formula  space group  functional  predicted VBM–CBM gap [eV]
Na3Fe2TeO8  I-42d, no. 122  ML-r2SCAN+U  0.4